Machine-learning estimates

With ML-DFT-r2SCAN, we obtain for Al and Ga on each other's sites in AlGa3 (R-3m) (charge: 0) a ΔE for site exchange of a nearby atom pair of 0.0 eV.

Calculations on a (100) slab of Sb₂TeS₂ (Pnma) with ML-r2SCAN+rVV10 yield an ionization potential of 5.2 eV.

Calculations on an a-Ga₀.₈Si₀.₂O₁.₁₆N₀.₂₉ gate dielectric on ML MoS₂ with ML-r2SCAN with hybrid band edges (remark: a learned potential made the glass; this method failed a lab check) yield an E_c(insulator) - E_c(semiconductor) of 0.6 eV.

Calculations on ZnO(101̄0) covered by Ca₅Au₃ with ML-r2SCAN with HSE06 band edges (remark: this method failed a lab check) yield an E_c − E_F at the interface of -0.2 eV.